# Output of a DFT surrogate for known or invented materials (not calculations)

crystal & symmetry & case & method & remark & result \\
\hline
In2MoO6 & P42/mnm & W on Mo's site & ML-DD-RSH-CAM & further charges may be stable & transition level above valence band (0/-1) 3.18 eV \\
triclinic BiK3As2 & #2 & T = 300 K & ML-r2SCAN+rVV10 & - & isotopically pure lattice thermal conductivity 0.55 W/(m K) \\
monolayer TiS3 on In(101) & - & - & ML-r2SCAN+rVV10 with HSE06 band edges & this method failed a lab check & electron barrier 0.18 eV \\
HfSiS/single-layer ZrS2 & - & - & ML-r2SCAN+rVV10 & - & unrelaxed work of separation 0.27 J/m² \\
tetragonal Ca2Sr2Sb2O & #139 & - & ML-HSE06 & - & electronic permittivity 7.28 \\
PdTe2/single-layer phosphorene & - & - & ML-r2SCAN+rVV10 with HSE06 band edges & this method failed a lab check & electron barrier 0.79 eV \\
orthorhombic CrO3 & #40 & P at the Cr position & ML-r2SCAN+rVV10 with HSE06 band edges & further charges may be stable & transition level above valence band (+1/0) 1.36 eV \\
C2H8BiGeOS4 & P21 & - & ML-r2SCAN+rVV10 & - & formation energy -0.38 eV per atom \\
orthorhombic ReSrN3 & #62 & - & ML-HSE06 & - & predicted band gap 2.51 eV \\
amorphous Si0.58Al0.33La0.09O0.971N0.546 & - & - & ML-r2SCAN & a learned potential made the glass & formation energy -2.33 eV/atom \\
AlSb/In0.4375Al0.375Ga0.1875As heterostructure, coherently strained to (110)-oriented InAs0.875Sb0.125 & - & - & ML-HSE06 + SOC & this method failed a lab check & electron barrier from the first layer into the second -1.17 eV \\
CoAl(110) on ZnF2(100) (rutile structure) & - & - & ML-r2SCAN+rVV10 & this method failed a lab check & work of separation 1.03 J/m² \\
monoclinic PaTl5Se5 & #12 & - & ML-r2SCAN+rVV10 & - & hole mass 1.00 m_e \\
rhombohedral Rh3Ac2LiO8 & #160 & - & ML-r2SCAN+U & - & predicted band gap 1.09 eV \\
amorphous C85H15 (mass density 1.858 g cm⁻³) & - & - & ML-r2SCAN+rVV10 & a learned potential made the glass & Young's modulus 168 GPa \\
orthorhombic Sb2O3 & #56 & (010) slab & ML-PBEsol & - & ionization energy 5.66 eV \\
amorphous (ZnO)0.726(SnO2)0.156(Ga2O3)0.067(In2O3)0.05 & - & - & ML-r2SCAN+rVV10 & a learned potential made the glass & formation energy -1.67 eV/atom \\
hexagonal NpC10S2Cl10 & #194 & - & ML-HSE06 & - & predicted band gap 1.82 eV \\
AlP0.75Sb0.25/GaAs0.5625P0.4375 on GaAs0.25P0.75(110) & - & - & ML-HSE06 + SOC & this method failed a lab check & electron barrier from the first layer into the second 0.73 eV \\
triclinic In4BiSb3O16 & #2 & - & ML-DD-RSH-CAM with spin-orbit coupling & - & predicted band gap 3.12 eV \\
LaScCu2 & P4/mmm & - & ML-r2SCAN & - & plasma frequency 4.69 eV \\
In0.5625Ga0.4375As/Al0.125Ga0.875As0.5Sb0.5 heterostructure, coherently strained to (110)-oriented ZnS0.25Te0.75 & - & - & ML-HSE06 + SOC & this method failed a lab check & hole barrier from the first layer into the second -0.33 eV \\
GaN/B0.9Nb0.1O1.6 interface & - & - & ML-r2SCAN with hybrid band edges & a learned potential made the glass; this method failed a lab check & electron barrier 2.73 eV \\
amorphous Ge56As6Se25S13 (at.%) & - & - & ML-r2SCAN+rVV10 & a learned potential made the glass & density 4.61 g/cm³ \\